# Values estimated by a neural network for possibly hypothetical materials (not first-principles results)

[ML-r2SCAN] BaEuO2 (space group R-3m): θ_Debye = 326 K
[ML-r2SCAN] rhombohedral CuIrS₂ (space group R3̄m): θ_Debye = 269 K